Provenance: each value below was estimated by a machine-learned model emulating the named method, and none was calculated or measured. Some random noise has been added.

With estimated r2SCAN+rVV10, the relaxed film-substrate work of separation for Pt-terminated PtCoO2(0001) covered first with 2.9 atoms of N per square nanometre and then with Fe(110) (remark: this method has passed no lab check, and failed one on pairs that react) is 5.1 J/m2.
Question: For an overlayer of Ir(001) on Ta3N5(011) with 2.7 atoms of F per square nanometre at the buried interface (remark: not checked against measurements), what is the relaxed work of separation in estimated r²SCAN? Answer: about 1.9 J/m2.
The estimated r2SCAN+rVV10 prediction for the relaxed film-substrate work of separation of the Pd(111)/WO3(010) boundary decorated with Zr at an areal density of 9.0 nm^-2 (remark: this method failed a lab check: a work of adhesion's change between two substrates) is 3.2 J/m2.
The estimated r2SCAN+rVV10 functional places the work of adhesion (energy per area to part the interface into relaxed surfaces, leaving the impurity where the energy is lower) for CuPd(110)/La2SiO5(-101) with Cl at a coverage of 3/4 ML between film and substrate (remark: this method failed a lab check: a work of adhesion's change between two substrates) at about 0.9 J/m2.
Here the relaxed work of separation (impurity left on the energetically preferred surface) for the NiAl(110)/MoSi2(001) boundary decorated with 4.9 atoms/nm² of N (remark: this method has passed no lab check, and failed one on pairs that react) is given by estimated r2SCAN+rVV10 as about 2.63 J/m2.
At the estimated r2SCAN+rVV10 level, the impurity-modified work of separation for the Al3Sc(111)/B-terminated VB2(0001) interface with an amount of Cl equivalent to 0.88 ML (remark: this method has passed no lab check, and failed one on pairs that react) is about 0.51 J/m2.
The relaxed separation energy per unit area obtained with estimated r2SCAN+rVV10 for Au(111) on KCl(001) with an amount of Ti equivalent to 0.19 ML between them (remark: this method failed a lab check: a work of adhesion's change between two substrates) is 0.53 J/m2.
For reference, the estimated r2SCAN+rVV10 interfacial work of separation (both surfaces relaxed, impurity retained by the one that binds it more strongly) for an overlayer of Rh(111) on PtSi(011) with 0.12 ML of B at the buried interface (remark: this method has passed no lab check, and failed one on pairs that react) is 3.6 J/m2.
For an interface holding Cl at 3.5 atoms per nm² between Bi(0001) and Ti2N(101) (remark: this method has passed no lab check, and failed one on pairs that react), we find the estimated r2SCAN+rVV10 relaxed work of separation to be 0.7 J/m2.
For the Pd(001)/polar orthorhombic hafnia-structured ZrO2(110) junction incorporating C at a coverage of 0.88 ML (remark: this method failed a lab check: a work of adhesion's change between two substrates), the film-substrate work of separation (including relaxation, with the impurity remaining on the surface where it is more stable) at the estimated r2SCAN+rVV10 level of theory is 1.28 J/m2.
Our estimated r2SCAN+rVV10 estimate of the work of separation (relaxed separated slabs minus the joined interface, per unit area, with the impurity on its preferred side) for the TiN(001)/Mo5Si3(101) interface after the addition of 3.8e14 C atoms per square centimetre (remark: this method has passed no lab check, and failed one on pairs that react) is about 2.19 J/m2.
